Machine-learning estimates, not calculations

Compound & Symmetry & Case & Method & Result \\
\hline
silicon & - & F-on-Si substitution paired with Ge substituting for Si at nearest-neighbour distance & estimated HSE06 & defect-pair binding energy for F_Si(+2) + Ge_Si(0) → F_Si–Ge_Si(+2) 0.36 eV \\
wurtzite AlN & - & Ti occupying one Al site directly beside the Cl interstitial & estimated HSE06 & binding energy (positive if they attract) (Ti_Al(+1) + Cl_i(0) → Ti_Al–Cl_i(+1)) 0.73 eV \\
rutile SnO2 & - & nearest-neighbour pair of Li on the Sn sublattice and Be on the Sn sublattice & ML-estimated HSE06 & binding energy of the pair in charge state +1 1.86 eV \\
rutile TiO2 & - & single Se atom replacing O paired with substitutional F on the O site at nearest-neighbour distance & ML-HSE06 & fixed-charge binding energy for F_O(+1) + Se_O(0) → F_O–Se_O(+1) 0.09 eV \\
C & Fd-3m & As-on-C substitution immediately neighbouring Sc on the C sublattice & ML-estimated HSE06 & complex binding energy, As_C(+1) + Sc_C(+1) → As_C–Sc_C(+2) 0.72 eV \\
cuprite Cu2O & - & N_O substitutional defect adjacent to the P-on-O substitution & ML-estimated HSE06 & energy lowering upon pairing, N_O(+1) + P_O(+1) → N_O–P_O(+2) 1.33 eV \\
bulk 2H-MoS2 & - & Zr on Mo's site next to interstitial H & ML-estimated HSE06 & defect-pair binding energy for Zr_Mo(-2) + H_i(+1) → Zr_Mo–H_i(-1) 1.09 eV \\
ZB GaAs & - & nearest-neighbor pair of N replacing an As atom and Ge at a Ga site & surrogate HSE06 & neutral complex dissociation energy 0.06 eV \\
CuAu-I ordered InGaAs2 & P-4m2 & Fe on In's site next to interstitial vanadium (V, which isn't a vacancy), an ordered alloy & ML-HSE & binding energy of the complex (positive = bound) for Fe$_{In}$′ + vanadium$_{i}^{•}$ -> (Fe$_{In}$–vanadium$_{i}$)$^{×}$ 0.9 eV \\
hexagonal La2O3 & - & single K atom replacing La paired with Ca occupying one La site at nearest-neighbour distance & ML-predicted HSE06 & binding energy for all-neutral constituents 0.81 eV \\
rhombohedral LaAlO3 & R-3c & one La atom in an interstitial position paired with the Na_La substitutional defect at nearest-neighbour distance & ML-HSE06 & binding energy (positive if they attract) (Fermi level at the conduction band's bottom) 1.07 eV \\
zinc-blende CdTe & F-43m & Al in place of one Cd atom next to a K_i interstitial & ML-estimated HSE06 & binding energy associated with Al_Cd(+1) + K_i(+1) → Al_Cd–K_i(+2) -0.29 eV \\
β-Ga2O3 & - & Si on Ga's site next to interstitial Cu & surrogate HSE06 & binding energy in the neutral charge state 0.7 eV \\
zinc-blende SiGe & F-43m & Mg on Ge's site next to interstitial F, an ordered alloy & surrogate HSE06 & binding energy (positive if they attract) (Mg_Ge(-2) + F_i(+1) → Mg_Ge–F_i(-1)) 1.49 eV \\
zinc-blende ZnSe & F-43m & Ca atom occupying a Zn site beside C in place of one Se atom & estimated HSE06 & equilibrium binding energy at the conduction band's bottom 0.28 eV \\
corundum (Al2O3) & - & complex of substitutional Li on the Al sublattice and Li at an Al site & surrogate HSE06 & reaction energy gain for Li_Al(-1) + Li_Al(0) → Li_Al–Li_Al(-1) 1.09 eV \\
wurtzite GaN & - & Mo_Ga-Si_Ga pair & ML-estimated HSE06 & binding energy (positive if they attract) (Mo_Ga(0) + Si_Ga(+1) → Mo_Ga–Si_Ga(+1)) 0.13 eV \\
3C-SiC & - & Be_Si substitution paired with a Co interstitial & ML-HSE06 & binding energy (positive if they attract) (Fermi level at the conduction band's bottom) 1.97 eV \\
zinc-blende BAs & - & Mg_B-Mg_B complex & ML-estimated HSE06 & binding energy (Fermi level at the valence band's top) 0.11 eV \\
HfZrO4 & Pc & Lu on Hf's site next to Sr on Hf's site, an ordered alloy & ML-predicted HSE06 & charge-conserving binding energy for Lu_Hf(-1) + Sr_Hf(+2) → Lu_Hf–Sr_Hf(+1) 0.46 eV \\
diamond-cubic Ge & - & B at a Ge site next to Se on the Ge site & ML-predicted HSE06 & binding energy associated with B_Ge(-1) + Se_Ge(+2) → B_Ge–Se_Ge(+1) 0.41 eV \\
monoclinic HfO2 & - & first-neighbour pair formed by W substituting for Hf and the P-on-Hf substitution & ML-estimated HSE06 & binding energy (positive if they attract) (P_Hf(+1) + W_Hf(+2) → P_Hf–W_Hf(+3)) 0.39 eV \\
c-In2O3 & - & Ca_In-Re_In pair & surrogate HSE06 & binding energy (positive if they attract) (Ca_In(-1) + Re_In(+4) → Ca_In–Re_In(+3)) 1.66 eV \\
monoclinic ZrO2 & - & one Sn atom in place of a host Zr atom directly beside Si at a site normally held by Zr & estimated HSE06 & binding energy for E_F pinned at mid-gap 0.31 eV \\